Task: estimate the ML-DFT (r2SCAN) result for a crystalline Zr3WPt4 gate electrode on a-HfSiO4 (remark: a learned potential made the glass; this method failed a lab check).
Answer: effective work function 4.23 eV

Q: What does ML-DFT (r2SCAN) give for Ni3Ta on amorphous SiO2 (remark: a learned potential made the glass; this method failed a lab check)?
A: The effective work function is 4.27 eV.